{"compound": "amorphous Y55Si39Ta6 oxynitride with 19% N", "method": "an ML model of a learned potential", "mass per unit volume [g/cc]": 4.57}
{"compound": "amorphous S71Y29 oxynitride with 23% N", "method": "an ML model of a learned potential", "mass per unit volume [g/cc]": 3.71}
{"compound": "non-crystalline Si0.62Sc0.38O1.81", "method": "an ML model of a learned potential", "mass per unit volume [g/cc]": 2.71}
{"compound": "non-crystalline Sc0.73Y0.14Ta0.13O1.63", "method": "an ML model of a learned potential", "mass per unit volume [g/cc]": 4.75}